Calculated results with some random noise added

1. beta-Ga2O3 (space group C2/m), C on O's site next to Zr on Ga's site: approximate HSE transition level above valence band (+1/-1) 2.99 eV
2. monoclinic HfO2 (space group P21/c), S on O's site next to W on Hf's site: approximate HSE (remark: a level of S_O–W_Hf may be missing) transition level below conduction band (+1/0) 2.57 eV
3. alpha-quartz SiO$_{2}$ (space group P3$_{2}$21), C–Sn complex (C$_{Si}$–Sn$_{Si}$): approximate HSE binding energy (positive if they attract) (C_Si(+1) + Sn_Si(0) → C_Si–Sn_Si(+1)) 0.45 eV
4. monoclinic ZrO$_{2}$ (space group P2$_{1}$/c), Hf–H complex (Hf$_{Zr}$–H$_{i}$): approximate HSE binding energy (positive if they attract) (between neutral defects) 0.07 eV